ML estimates for materials that may not exist.

Calculations on the (011) surface of barium hafnium oxide Ba3HfO5 in Pnma with ML-r2SCAN yield an ionization energy of 3.6 eV.
Calculations on the GaAs/InxAl1−xP (x = 0.625) heterojunction, (110) orientation, at the in-plane lattice constant of Ge with ML-HSE06+SOC (remark: this method failed a lab check) yield a hole barrier from the first layer into the second of 0.6 eV.
Calculations on the Cr-Mn-Al compound CrMn2Al in P4/mmm with ML-r2SCAN yield a plasma frequency of 4.2 eV.
Calculations on Bi9SbP2Se3S6 in P1 with ML-r2SCAN yield a predicted band gap of 0.5 eV.
With ML-r2SCAN+rVV10, we obtain for amorphous Hf59B21Si20 oxide (remark: a learned potential made the glass) a formation energy of -3.3 eV/atom.
Calculations on amorphous ZnO-doped Ta2O5 (14.8 mol% ZnO) with ML-r2SCAN (remark: a learned potential made the glass) yield a static dielectric constant of 19.
With ML-r2SCAN, we obtain for the (011) surface of BaCaLa2O2F6 in Pmma an ionization energy of 5.4 eV.
Calculations on Ca(111) on OsB2(210) (ruthenium diboride structure) with ML-r2SCAN+rVV10 (remark: this method failed a lab check) yield a work of separation of 2.8 J/m².